ML estimates for real and hypothetical materials (not calculations):

compound  symmetry  theory  remark  highest-frequency Γ mode without LO–TO splitting [cm⁻¹]
Y₆TeO₁₂  R3̄, No. 148  ML-DFT (r2SCAN)  without LO-TO splitting  710
SrCaS₂  P2₁, No. 4  ML-r2SCAN+rVV10  without LO-TO splitting  286
lithium fluoride  -  ML-DFT (r2SCAN)  without LO-TO splitting  338
bismuth magnesium titanate  R3, No. 146  ML-hybrid DFT (HSE06)  without LO-TO splitting  721